Machine-learning estimates, not calculations

formula & functional & work of separation W_sep [J/m2] \\
\hline
P63/mmc MgMoN2(0001)/Immm RbO(011) interface & ML-r²SCAN+rVV10 & 0.8 \\